The numbers that follow are not calculations or measurements: all are machine-learned estimates of what the specified method would give. Some random noise has been added.

This section concerns the Nb (110)/TiN (110) (rock salt type) stack with an amount of aluminum equivalent to 0.18 ML between the layers (remark: this method has passed no lab check, and failed one on pairs that react), whose work of separation after relaxation in ML-r²SCAN+rVV10 is 3.9 J m-2.
System: substitutional Sb complexed with substitutional Be in α-germanium; functional: ML-DFT-HSE06; E$_{bind}$ (positive means attraction) for neutral pair from neutral constituents: about 1.4 eV.
For an empty Se lattice site in monolayer MoSe2 after capturing a single aluminum adatom, we find the ML-DFT-HSE06 pair binding strength (energy by which the neutral pair lies below its separate neutral constituents) to be about 2.7 eV.
Within ML-r²SCAN+rVV10, the film-substrate work of separation (including relaxation, with the impurity remaining on the surface where it is more stable) for the interface between RuAl (110) and YOF (0001) (rhombohedral oxyfluoride type) containing boron at a dose of 3.0e14 cm^-2 (remark: this method failed a lab check: a work of adhesion's change between two substrates) comes to 0.50 J m-2.
ML-DFT-r2SCAN interface segregation energy (lowest-energy interface site minus semiconductor bulk site) for an interstitial tantalum atom at the Ge (111) face beneath a layer of YC2 (remark: an idealized interface): -2.4 eV.
The predicted bulk-to-interface segregation energy for an interstitial chlorine atom at the Si (110) face beneath a layer of Ca5Ge3 (remark: an idealized interface), using ML-DFT-r2SCAN, is about -6.8 eV.
For the capture energy (drop in energy on adding one neutral interstitial to the neutral cluster) of Ge containing one chlorine atom in an interstitial position attached to a complex of one vacancy and three Te on adjoining lattice sites, ML-DFT-HSE06 yields about 2.4 eV.
ML-DFT-HSE06 puts the pairing energy (neutral defects, isolated defects minus complex) for a substitutional nitrogen impurity adjacent to a substitutional bromine impurity (N_Ge–Br_Ge) in diamond-cubic Ge at about 2.24 eV.
The ML-DFT-HSE06 number for the binding energy (positive if they attract) (between neutral defects) of the C-Ti pair (C(O)–Ti(Al)) in alpha-Al₂O₃ (#167) is about 5.0 eV.
The predicted relaxed work of separation for the Cd (0001)/SiC (110) (zinc blende structure) interface with 10.6 atoms/nm² of oxygen (remark: this method failed its lab check), using ML-r²SCAN+rVV10, is about 1.5 J m-2.
As for PdCoO2 (01-12) (delafossite type) covered first with sulfur at 0.83 monolayer coverage and then with Rh (001) (remark: this method has passed no lab check, and failed one on pairs that react), the relaxed separation work with ML-r²SCAN+rVV10 comes out at 0.8 J m-2.
The predicted relaxed separation work for the Re (0001)/NbN (001) (rock salt type) junction incorporating nitrogen at 5.2 atoms per nm² (remark: not checked against measurements), using ML-DFT-r2SCAN, is 2.1 J m-2.
The minimum segregation energy (interface minus semiconductor interior, at the most favourable site) that ML-DFT-r2SCAN assigns to oxygen at an interstitial site sitting between the PdGe film and the Si (001) surface (remark: an idealized interface) is about -0.01 eV.
Entry for the interface between Pt (111) and Ga2O3 (100) (β-gallia structure) containing 1.0e15 atoms/cm² of manganese (remark: not checked against measurements): ML-DFT-r2SCAN film-substrate work of separation (including relaxation, with the impurity remaining on the surface where it is more stable) = 1.8 J m-2.
For one tantalum atom in an interstitial position placed at the Ti (hcp)-on-Ge (001) interface (remark: an idealized interface), the best-site segregation energy expected from ML-DFT-r2SCAN is -4.0 eV.
In the ML-DFT-r2SCAN description of Cr (110) deposited over sulfur at a coverage of 0.83 ML on Y2O3 (110) (bixbyite type) (remark: not checked against measurements), the impurity-modified work of separation is 0.4 J m-2.
Density functional theory with ML-DFT-HSE06 puts the binding energy (positive if they attract) (between neutral defects) for a defect pair of a vacant molybdenum site and a tantalum substitutional on molybdenum (Va(Mo)–Ta(Mo)) in molybdenite (MoS2) (P6_3/mmc, No. 194) at 0.1 eV.
